ML-HSE06 + spin-orbit coupling predicts that the Zn0.0625Cd0.9375Te/Cd0.9375Mg0.0625Te heterojunction, (001) orientation, at the in-plane lattice constant of In0.8125Ga0.1875Sb (remark: this method failed a lab check) has a barrier height for electrons going from Zn0.0625Cd0.9375Te to Cd0.9375Mg0.0625Te of 0.04 eV. ML-HSE06 + spin-orbit coupling gives the In0.625Ga0.375As/In0.5625Ga0.4375As heterojunction, (110) orientation, at the in-plane lattice constant of InP (remark: this method failed a lab check) a barrier height for electrons going from In0.625Ga0.375As to In0.5625Ga0.4375As of 0.03 eV. ML-HSE06 + spin-orbit coupling predicts that the In0.5Ga0.5As/In0.4375Ga0.5625P heterojunction, (001) orientation, at the in-plane lattice constant of InAs (remark: this method failed a lab check) has a barrier height for electrons going from In0.5Ga0.5As to In0.4375Ga0.5625P of 0.43 eV. ML-HSE06 + spin-orbit coupling gives the Al0.1875Ga0.8125As/Ge heterojunction, (001) orientation, at the in-plane lattice constant of InP (remark: this method failed a lab check) a barrier height for electrons going from Al0.1875Ga0.8125As to Ge of -0.21 eV. ML-HSE06 + spin-orbit coupling predicts that the GaAs/In0.625Al0.375As0.375P0.625 heterojunction, (001) orientation, at the in-plane lattice constant of InP (remark: this method failed a lab check) has a barrier height for electrons going from GaAs to In0.625Al0.375As0.375P0.625 of 0.40 eV. ML-HSE06 + spin-orbit coupling predicts that the Zn0.625Mg0.375S/GaAs0.5Sb0.5 heterojunction, (110) orientation, at the in-plane lattice constant of Ge (remark: this method failed a lab check) has a barrier height for electrons going from Zn0.625Mg0.375S to GaAs0.5Sb0.5 of -0.16 eV. ML-HSE06 + spin-orbit coupling predicts that InSb/In0.75Al0.25As0.125Sb0.875 on In0.8125Ga0.1875Sb(001) (remark: this method failed a lab check) has a barrier height for electrons going from InSb to In0.75Al0.25As0.125Sb0.875 of 0.10 eV. ML-HSE06 + spin-orbit coupling predicts that In0.8125Al0.125Ga0.0625P/InAs0.4375P0.5625 on InAs(001) (remark: this method failed a lab check) has a barrier height for electrons going from In0.8125Al0.125Ga0.0625P to InAs0.4375P0.5625 of -0.33 eV.